Approximate values: calculated results with some random noise added.

At the approximate DFT-r2SCAN level, the (0/+1) charge transition level above the VBM for a substitutional Ga impurity next to a substitutional Au impurity in diamond cubic Si is -0.14 eV.
The approximate HSE06 + SOC functional places the valence-band offset (In<sub>0.25</sub>Al<sub>0.75</sub>As<sub>0.4375</sub>P<sub>0.5625</sub> minus In<sub>0.4375</sub>Al<sub>0.5625</sub>P) for In0.25Al0.75As0.4375P0.5625/In0.4375Al0.5625P on GaAs(001) at 0.10 eV.
Here the highest transition-state energy among solute hops for migration of the Mg<sub>Ti</sub>–Va<sub>Ti</sub> pair in anatase TiO<sub>2</sub> (I4<sub>1</sub>/amd, -6 charge state) (remark: The guest and the vacancy have formal charges of one sign, so they may repel, and be kept together only by the definition) is given by approximate DFT-r2SCAN as 1.67 eV.
Method: approximate DFT-HSE06; property: highest transition-state energy among solute hops; structure: migration of the In<sub>Ti</sub>–Va<sub>Ti</sub> pair in rutile TiO<sub>2</sub> (P4<sub>2</sub>/mnm, -5 charge state) (remark: The guest and the vacancy have formal charges of one sign, so they may repel, and be kept together only by the definition); value: 1.26 eV.
Entry for fcc Al (110) on top of D03 Fe<sub>3</sub>Si (110): approximate r2SCAN+rVV10 interfacial work of separation = 2.8 J/m2.
Result for Zr diffusing interstitially in zircon-type HfSiO<sub>4</sub> (I4<sub>1</sub>/amd, +2 charge state), approximate DFT-r2SCAN level, migration barrier height along [0 0 1]: about 0.1 eV.
The approximate r2SCAN+rVV10 with HSE06 band edges number for the valence-band offset (AlN minus MoS<sub>2</sub>) of the hexagonal AlN (0001)A/hexagonal MoS<sub>2</sub> (0001) heterojunction is about 0.08 eV.
Next is Be diffusing interstitially in ordered zinc-blende GaInAs<sub>2</sub> (P-4m2, +2 charge state), where approximate DFT-HSE06 puts the migration energy for two-dimensional diffusion in the (0 0 1) plane at about 1.55 eV.
Evaluating the valence-band offset (Hg<sub>0.5625</sub>Mg<sub>0.4375</sub>S<sub>0.5</sub>Te<sub>0.5</sub> minus Hg<sub>0.4375</sub>Cd<sub>0.5625</sub>S<sub>0.375</sub>Se<sub>0.625</sub>) for the junction between Hg<sub>0.5625</sub>Mg<sub>0.4375</sub>S<sub>0.5</sub>Te<sub>0.5</sub> and Hg<sub>0.4375</sub>Cd<sub>0.5625</sub>S<sub>0.375</sub>Se<sub>0.625</sub>, pseudomorphic on CdSe(001) with approximate HSE06 + SOC gives 0.20 eV.
Checked the approximate r2SCAN+rVV10 interfacial work of separation for rhombohedral CdCN<sub>2</sub> (11-20) on top of orthorhombic CaNb<sub>2</sub>O<sub>4</sub> (010) and got 1.4 J/m2.
With approximate DFT-r2SCAN, the minimum segregation energy for vanadium solute in Rh at 800 K is -0.5 eV.
Estimated binding energy E<sub>b</sub> for neutral pair from neutral constituents (energy released on pairing) for Si on C's site next to interstitial C in 4H-SiC (P63mc) (approximate DFT-HSE06): about 0.79 eV.
Using approximate DFT-HSE06, we find that the binding energy E<sub>b</sub> for P<sub>N</sub><sup>0</sup> + Va<sub>N</sub><sup>-1</sup> → (P<sub>N</sub>–Va<sub>N</sub>)<sup>-1</sup> (energy released on pairing) for a vacant N site next to a P substitutional on N in hexagonal GaN is about 1.1 eV.
The approximate DFT-r2SCAN functional places the lowest energy found at a separation of 4.77 Å relative to the nearest-neighbor pair (charge state 0) for C on O's site next to W on Hf's site in HfZrO4 (Pc, an ordered alloy) at 2.64 eV.
Our approximate DFT-HSE06 estimate of the interfacial segregation energy relative to bulk In<sub>0.5</sub>Ga<sub>0.5</sub>As for Cu as an interstitial at the interface of In0.5Al0.5As on In0.5Ga0.5As(001) (1.44×10¹⁴ per cm²) is 0.1 eV.
This section concerns a Si substitutional on Ga next to a Hf substitutional on In in ZnGaInO<sub>4</sub> (P2/m, chemically ordered alloy), whose binding energy E<sub>b</sub> for neutral pair from neutral constituents (energy released on pairing) in approximate DFT-HSE06 is about 0.06 eV.
We consider an O self-interstitial next to a Ga-on-Zn antisite defect in ZnGaInO<sub>4</sub> (P2/m, chemically ordered alloy), for which the approximate DFT-HSE06 binding energy E<sub>b</sub> for neutral pair from neutral constituents (energy released on pairing) is about 0.67 eV.
Modelling monolayer CdCl<sub>2</sub> stacked on monolayer Sb<sub>2</sub>Te<sub>2</sub>Se with approximate r2SCAN+rVV10 with HSE06 band edges, one finds that the conduction-band offset (CdCl<sub>2</sub> minus Sb<sub>2</sub>Te<sub>2</sub>Se) is about 0.33 eV.
